Approximate values: calculated results with some random noise added.

The short answer is that the approximate HSE06 energy at the Al site in bulk AlN relative to the main interface site for In substituting for Al or Ga at the AlN/GaN(0001) interface (2.85×10¹⁴/cm²) is 0.00 eV.
[approximate r²SCAN] The relative energy E_rel on an interior Si lattice site (main interface site taken as zero) for Si0.5Ge0.5 on (001) Si with Te substitution for either Ge or Si at the interface (1.69×10¹⁴/cm²) (remark: the alloy is an ordered stand-in) is 0.01 eV.
In approximate HSE06, the substitutional impurity energy on the nitrogen site in the second atomic plane of GaN, referenced to the principal interface site associated with Sb in place of N at the interface of AlN on GaN(0001) (2.85×10¹⁴ per cm²) is about 0.00 eV.
With the approximate r²SCAN functional, the energy difference ΔE for Ga-site substitution in the first GaN atomic layer, measured from the main interface site for Be substituting for Al or Ga at the Al0.25Ga0.75N/GaN(0001) interface (2.85×10¹⁴/cm²) works out to 0.04 eV.
System: N in place of Ge or Si at the interface of Ge on Si(110) (1.59×10¹⁴ per cm²) (remark: another sort of site lies lower); functional: approximate HSE06; energy on the substitutional site in the first atomic layer of Si relative to the main interface site: -0.01 eV.
With approximate HSE06, the energy difference ΔE for In-site substitution in the first InP atomic layer, measured from the main interface site for Zn in place of Ga or In at the interface of In0.5Ga0.5As on InP(001) (1.43×10¹⁴ per cm²) is about 0.1 eV.
In the approximate r²SCAN description of Se in place of N at the interface of Al0.25Ga0.75N on GaN(0001) (2.85×10¹⁴ per cm²), the energy at the N site in bulk Al0.25Ga0.75N relative to the main interface site is about 0.21 eV.
For Se in place of Ge or Si at the interface of Si0.75Ge0.25 on Si(110) (1.19×10¹⁴ per cm²) (remark: the alloy is an ordered stand-in), the approximate r²SCAN energy at the Ge site in bulk Si0.75Ge0.25 relative to the main interface site is about 0.05 eV.
The short answer is that the approximate r²SCAN substitutional impurity energy on the phosphorus site in the second atomic plane of In0.5Ga0.5P, referenced to the principal interface site for O substituting for As or P at the In0.5Ga0.5P/GaAs(001) interface (1.56×10¹⁴/cm²) is 0.05 eV.
Entry for Al substituting for Ge or Si at the Ge/Si(111) heterointerface (1.95×10¹⁴/cm²): approximate r²SCAN E(Si site, 6th atomic layer of Si) − E(main interface site) = 0.53 eV.
For Fe substituting for Al, Ga or In at the In0.5Al0.5P/In0.5Ga0.5P(001) interface (1.55×10¹⁴/cm²), the energy on the Ga site in the eighth atomic layer of In0.5Ga0.5P relative to the main interface site at the approximate r²SCAN level of theory is about -0.02 eV.
Approximate r²SCAN puts the energy on the P site in the fourth atomic layer of InP relative to the main interface site for Sb substituting for As or P at the In0.5Ga0.5As/InP(001) interface (1.43×10¹⁴/cm²) at about 0.09 eV.
The approximate r²SCAN value of the energy change on moving the impurity from the main interface site to a substitutional site in the second atomic layer of Ge for Mg substituting for Ge or Si at the Ge/Si(001) heterointerface (1.69×10¹⁴/cm²) is about 0.0 eV.
The E(interstitial at interface) − E(main interface site) obtained with approximate HSE06 for F as an interstitial at the interface of In0.5Al0.5As on InP(001) (1.43×10¹⁴ per cm²) is about -0.06 eV.
